Approximate values from a learned model for real and hypothetical materials:

Formula & Symmetry & Theory & Remark & Result \\
\hline
In0.1875Al0.75Ga0.0625Sb/In0.875Ga0.125P on InP(110) & - & ML-HSE06 + SOC & this method failed a lab check & barrier height for electrons going from In$_{0.1875}$Al$_{0.75}$Ga$_{0.0625}$Sb to In$_{0.875}$Ga$_{0.125}$P -0.42 eV \\
PNi$_{4}$As$_{2}$ & P4$_{2}$/mnm, No. 136 & ML-r²SCAN & - & modulus of rigidity 49 GPa \\